# Estimates from a network trained on simulations for materials that may not exist (not simulated directly)

With ML-r2SCAN+rVV10, we obtain for amorphous Te$_{79}$S$_{14}$Se$_{4}$As$_{3}$ (remark: a learned potential made the glass) a formation energy per atom of 0.1 eV per atom. Calculations on amorphous SiO$_{2}$-Y$_{2}$O$_{3}$-La$_{2}$O$_{3}$ (molar ratio 82.4:13.5:4.1) with ML-r2SCAN+rVV10 (remark: a learned potential made the glass) yield a Young's modulus of 76 GPa. With ML-r2SCAN+rVV10, we obtain for amorphous Al$_{0.64}$Si$_{0.14}$La$_{0.11}$Hf$_{0.11}$O$_{1.24}$N$_{0.25}$ (remark: a learned potential made the glass) a density (d) of 4.4 g/cm³. Calculations on monolayer GeSe on Td-WTe2 with ML-r2SCAN+rVV10 yield an unrelaxed work of adhesion of 0.3 J/m^2. With an ML model of a dielectric-dependent hybrid with spin–orbit coupling, we obtain for PbHfO3/BiIn0.5Y0.5O3 on GdScO3(001) (remark: this method failed a lab check) a conduction band offset ΔE$_{c}$ (positive if lower in the first layer) of 0.5 eV. With ML-r2SCAN meta-GGA, we obtain for amorphous Se$_{64}$Ga$_{22}$Nb$_{14}$ (remark: a learned potential made the glass) a zero-frequency dielectric constant of 14. Calculations on triclinic O$_{41}$H$_{35}$FeNP$_{2}$ (P1, #1) with ML-r2SCAN+rVV10 yield a formation energy per atom of -1.1 eV per atom. With ML-r2SCAN meta-GGA, we obtain for orthorhombic Mg$_{2}$BC$_{5}$ (Cmcm, #63) a ρ(300 K) of 11 μΩ-cm. With ML-r2SCAN+rVV10, we obtain for triclinic C$_{16}$H$_{18}$Cl$_{2}$N$_{4}$ (P-1, #2) a G of 5 GPa. Calculations on orthorhombic Ba$_{2}$Ru$_{3}$Ga$_{9}$ (Cmcm, #63) with ML-r2SCAN meta-GGA yield a predicted E$_{gap}$ of 0.0 eV. Calculations on hexagonal La$_{3}$PdCu$_{2}$In$_{3}$(10-10) (P-62m, #189) with ML-r2SCAN meta-GGA yield a vacuum work function of 2.8 eV. Calculations on $\mathrm{N_{S}}$ in rhombohedral KTbS$_{2}$ (R-3m, #166) (at the defect's most favorable μ limit) with ML-r2SCAN+rVV10 with HSE06 band edges (remark: further charges may be stable) yield a defect formation energy at mid-gap of 1.5 eV. With ML-r2SCAN+U and HSE06, we obtain for monoclinic Zn$_{2}$V$_{2}$O$_{7}$ (C2/m, #12) a high-frequency dielectric constant of 4.6. Calculations on monoclinic Li$_{6}$Nb$_{4}$Mn$_{5}$H$_{30}$(011) (C2/m, #12) with ML-r2SCAN meta-GGA yield a vacuum work function of 3.7 eV. With ML-DFT (PBEsol), we obtain for orthorhombic La$_{4}$Zn (Cmcm, #63) a formation energy per atom of -0.1 eV per atom. Calculations on hexagonal CaZrSi$_{3}$ (P6$_{3}$/mmc, #194) with ML-r2SCAN meta-GGA yield a predicted E$_{gap}$ of 0.0 eV. Calculations on Ta4GaC2 (Cmcm) with ML-r2SCAN meta-GGA yield a ρ(300 K) of 43 μΩ-cm. Calculations on TiAl(101) bonded to OsB$_{2}$(110) (ruthenium diboride structure) with ML-r2SCAN+rVV10 (remark: this method failed a lab check) yield an interfacial cleavage energy of 4.3 J/m^2. Calculations on amorphous Hf58Au42 oxide with ML-r2SCAN+rVV10 (remark: a learned potential made the glass) yield a formation energy per atom of -2.7 eV per atom. Calculations on YNiRh4In2 (P4/mmm) with ML-r2SCAN meta-GGA yield an unscreened plasma frequency of 2.5 eV. With ML-r2SCAN meta-GGA, we obtain for cubic HfMo(100) (Pm-3m, #221) an E$_{surf}$ of 2.1 J/m^2. With ML-r2SCAN meta-GGA, we obtain for BaGaGe (P63/mmc) an unscreened plasma frequency of 3.2 eV. Calculations on hexagonal Sr$_{2}$MnO$_{3}$ (P-62m, #189) with ML-DD-RSH-CAM yield a predicted E$_{gap}$ of 4.3 eV. With ML-r2SCAN+rVV10, we obtain for orthorhombic KNaTiVSn$_{2}$S$_{6}$ (F222, #22) a formation energy per atom of -1.1 eV per atom.